Predictions of a model fitted to DFT (not first-principles results):

ML-DFT (r2SCAN) predicts that In10 Mg1 Pd2 Ru2 (space group I4/mcm) has a formation energy of -0.3 eV per atom.

ML-hybrid DFT (HSE06) gives O7 Pa2 Sr2 (space group P42/nbc) an electronic part of the relative permittivity (ε_el) of 3.8.

ML-DFT (r2SCAN) predicts that Cu1 Gd1 O8 W2 (space group P-1) has a bulk elastic modulus of 105 GPa.

ML-DFT (r2SCAN) predicts that the (21-30) face of B5 Be1 Ta3 (space group P-62m) has a surface energy σ of 2.8 J/m2.